| Crystal | Symmetry | Case | Theory | Remark | Result |
|---|---|---|---|---|---|
| orthorhombic NiGa₃Ge₃ | Pmm2, No. 25 | - | ML-r2SCAN | - | predicted band gap 0.00 eV |
| tetragonal TlNa₂NbS₄ | I4̄2m, No. 121 | - | ML-r2SCAN+rVV10 | - | formation energy -1.11 eV/atom |
| RhTe₂/1L PbI₂ contact | - | - | ML-r2SCAN+rVV10 with HSE06 band edges | this method failed a lab check | electron barrier 0.78 eV |
| monoclinic C₆H₁₈Cl₂N₂O₂Zn | P2₁, No. 4 | neutral V_C, C-rich | ML-r2SCAN | - | formation energy 0.61 eV |
| amorphous Na₀.₄₂Sb₀.₁₉Se₀.₃₉ | - | - | ML-r2SCAN with HSE06's shift | a learned potential made the glass; this method failed a lab check | predicted Tauc gap 1.70 eV |
| GaAs₀.₈₁₂₅P₀.₁₈₇₅/In₀.₆₈₇₅Ga₀.₃₁₂₅As, pseudomorphic on In₀.₄₃₇₅Al₀.₅₆₂₅As(110) | - | - | ML-HSE06 + spin-orbit coupling | this method failed a lab check | hole barrier from the first layer into the second -0.06 eV |
| Rb4Hf2ZrSn2O12 | P-3m1 | - | ML-r2SCAN | - | shear modulus 79 GPa |
| rhombohedral Hf₂Mg₄Hg₃Se₁₀S | R3̄m, No. 166 | - | ML-r2SCAN+rVV10 | - | formation energy -1.11 eV/atom |
| NiAl–AlGaN₂ (101̄0) interface | - | - | ML-r2SCAN with HSE06 band edges | this method failed a lab check | electron barrier 1.86 eV |
| orthorhombic Sc₂HfNi | Cmcm, No. 63 | (111) face | ML-RPBE | - | adsorption energy of H by RPBE -0.97 eV |
| orthorhombic CaS₂O₅ | Pbcn, No. 60 | N_O | ML-r2SCAN with HSE06 band edges | further charges may be stable | transition level above valence band (+1/0) 0.96 eV |
| Tl2Zn3Te4 | C2/c | (10-1) surface | ML-r2SCAN+rVV10 | - | ionization potential 4.84 eV |
| amorphous Si81La13Al6 oxynitride with 10% N | - | - | ML-r2SCAN | a learned potential made the glass | formation energy -2.81 eV/atom |
| amorphous Hf₀.₆₈Ti₀.₂₃Bi₀.₀₉O₁.₉₅₅ | - | - | ML-r2SCAN with HSE06's shift | a learned potential made the glass; this method failed a lab check | predicted Tauc gap 4.16 eV |
| cubic InAl₃P₄ | P4̄3m, No. 215 | (210) face, from the bulk band edges | ML-r2SCAN | - | ionization potential 5.63 eV |
| tetragonal Zr₄Nb₈Te₂₄AsP₃ | I4/mmm, No. 139 | - | ML-r2SCAN+rVV10 | - | shear modulus 28.2 GPa |
| monoclinic La₂Mg₃Pd₂Al | Cm, No. 8 | (110) face | ML-r2SCAN | - | work function 2.92 eV |
| hexagonal Ru₂B₃ (101̄1)/antifluorite Li₂O (111) interface | - | - | ML-r2SCAN+rVV10 | this method failed a lab check | work of separation 1.26 J/m² |
| crystalline Hf3Au on amorphous HfO2 with 2 O/nm² between them | - | - | ML-r2SCAN | a learned potential made the glass | unrelaxed work of separation 3.92 J/m² |
| orthorhombic Cs₄HfIn₄SiAs₈ | I222, No. 23 | - | ML-PBEsol | - | shear modulus 13.0 GPa |
| CaSi3Sb2AsP4 | P-1 | - | ML-r2SCANh | without LO-TO splitting | highest zone-center phonon 541 cm-1 |
| tetragonal H₂S | I4₁/amd, No. 141 | (001) face | ML-r2SCAN | - | ionization potential 6.49 eV |
| Ag₃Y on amorphous Al₂O₃ | - | - | ML-r2SCAN | a learned potential made the glass | unrelaxed work of separation 1.86 J/m² |
| rhombohedral Zn₄CdTe₅ | R3̄m, No. 166 | - | ML-r2SCAN | - | shear modulus 20.1 GPa |
| film of tetragonal MnPd (001) on tetragonal ZnSiAs₂ (110) | - | - | ML-r2SCAN+rVV10 with HSE06 band edges | this method failed a lab check | electron barrier 1.00 eV |
| orthorhombic Ni₂Pt₈Ga | Pnma, No. 62 | - | ML-r2SCAN | - | plasma frequency 3.32 eV |
| In₀.₆₈₇₅Al₀.₃₁₂₅As/In₀.₈₇₅Al₀.₁₂₅P, pseudomorphic on In₀.₅Al₀.₅As(001) | - | - | ML-HSE06 + spin-orbit coupling | this method failed a lab check | hole barrier from the first layer into the second 0.38 eV |
| Zr | P6/mmm | dilute Mn solute | ML-r2SCAN | - | heat of solution from its element 0.37 eV |
| rhombohedral HgIn₄P₄S | R3m, No. 160 | La_Hg | ML-r2SCAN+rVV10 with HSE06 band edges | further charges may be stable | transition level above valence band (+1/0) 1.16 eV |
| monoclinic LiSbF₄ | P2₁/c, No. 14 | - | ML-HSE06 | - | electronic permittivity 2.48 |
| triclinic Sr₂Ni(TeO₃)₃ | P1̄, No. 2 | at 300 K | ML-r2SCAN+U | - | isotopically pure lattice thermal conductivity 1.19 W/(m K) |
| Ta₀.₅₉Mg₀.₃Y₀.₁₁ glass | - | - | ML-r2SCAN | a learned potential made the glass | density 9.98 g/cm³ |